ML-DFT (r2SCAN) predicts that amorphous La$_{0.51}$Si$_{0.39}$Al$_{0.1}$O$_{1.191}$N$_{0.336}$ (remark: a learned potential made the glass) has a ΔE$_{form}$ of -2.94 eV per atom. an ML model of a dielectric-dependent hybrid + SOC gives the BaTiO$_3$/Sr$_{0.5}$Pb$_{0.5}$Zr$_{0.25}$Sn$_{0.75}$O$_3$ interface, pseudomorphic on SrTiO$_3$(001) (remark: this method failed a lab check) a conduction band offset (second layer relative to the first layer) of 1.38 eV. ML-DFT (r2SCAN) gives the $\mathrm{Va_{Ba}}^{×}$ defect in SnCu$_2$BaSe$_4$ (I222) (Ba-rich) a formation energy of 5.26 eV. an ML model of a dielectric-dependent hybrid + SOC predicts that the PbTi$_{0.25}$Ge$_{0.75}$O$_3$/AgNbO$_3$ interface, pseudomorphic on La$_{0.5}$Bi$_{0.5}$AlO$_3$(001) (remark: this method failed a lab check) has a conduction band offset (second layer relative to the first layer) of -0.68 eV. ML-r²SCAN with HSE06 band edges gives the Ge(110)/Ti$_2$AlC interface (remark: this method failed a lab check) an n-type barrier height of 0.42 eV. ML-r²SCAN+rVV10 with HSE06 band edges predicts that corundum-structured Al$_2$O$_3$(11−20) with a Ce(111) overlayer has an n-type barrier height of 2.63 eV. ML-r²SCAN+rVV10 predicts that K2Cd7Sn2As4P4 (P-4m2) has an estimated band gap E$_g$ of 0.04 eV. ML-DFT (r2SCAN) predicts that In$_4$PdIrY$_2$ (Amm2) has an estimated band gap E$_g$ of 0.00 eV. ML-r²SCAN+rVV10 gives amorphous 64.9SiO$_2$-18.2B$_2$O$_3$-16.9La$_2$O$_3$ (mol%) (remark: a learned potential made the glass) a per-atom formation energy of -3.09 eV per atom. ML-hybrid DFT (HSE06) predicts that a ZnMgTe$_2$(110) slab (I-42d) (from the bulk band edges) has an ionization potential of 6.02 eV. ML-DFT (r2SCAN) predicts that a RhSb$_6$(010) slab (C2/c) has a WF of 4.55 eV. ML-hybrid DFT (HSE06) gives the $\mathrm{Va_{Rb}}$ defect in Ni$_3$Rb$_2$Se$_4$ (Fddd) (remark: further charges may be stable) a (0/-1) charge transition level above the VBM of 0.27 eV. ML-DFT (r2SCAN) predicts that Zr$_3$C (Fddd) has a ρ(300 K) of 82 uOhm cm. ML-DFT (r2SCAN) gives SrNaB$_5$O$_9$ (P2$_1$/c) an estimated band gap E$_g$ of 5.94 eV. ML-r²SCAN+rVV10 predicts that bilayer CaHBr (remark: this method failed a lab check) has a separation work of 0.278 J/m². ML-HSEsol gives Ga$_2$Zn$_3$Ag$_2$S$_2$Cl$_6$ (P-1) an enthalpy of formation of -0.94 eV per atom. ML-r²SCAN+rVV10 gives MnZnTeSe4 (I222) a bulk modulus of 30.8 GPa. ML-DFT (r2SCAN) gives La4Ni3Pd2Rh2Au3 (P4/mmm) an estimated band gap E$_g$ of 0.00 eV. ML-r²SCAN with HSE06 band edges gives Zr on Ho's site in K2HoCr2F9 (I-42m) (remark: further charges may be stable; 4f levels left out) a (+1/0) charge transition level above the VBM of 2.97 eV. ML-r²SCAN+U predicts that W$_3$Sr$_2$O$_{10}$ (C2/m) has an estimated band gap E$_g$ of 0.97 eV. ML-DFT (r2SCAN) predicts that amorphous 43.8SiO$_2$-21.1Al$_2$O$_3$-18B$_2$O$_3$-17.2Nb$_2$O$_5$ (mol%) (remark: a learned potential made the glass) has a static dielectric constant of 6.76. ML-DFT (r2SCAN) predicts that RbHfAsSe (P21/m) has a hole mass of 0.45 m_e. ML-HSE06 + SOC predicts that the AlSb/AlAsSb (Sb content 62.5%) interface, pseudomorphic on GaSb(001) (remark: this method failed a lab check) has a conduction band offset (second layer relative to the first layer) of -0.26 eV. ML-r²SCAN+rVV10 predicts that a RbO$_2$F$_2$(010) slab (P-1) has an ionization potential of 6.13 eV.